A fitted model's guesses for known or invented materials (not simulated directly)

[ML-r2SCAN with HSE06's shift] amorphous 38.9Al₂O₃·37.5SiO₂·23.6ZrO₂ (remark: a learned potential made the glass; this method failed a lab check): predicted Tauc gap = 5.67 eV